Machine-learning estimates, not calculations

ML-estimated r²SCAN+rVV10 run on P6/mmm ScB₂(0001) on top of Pm3̄m YPt₃(110) finished: ideal work of separation = 5 J m⁻²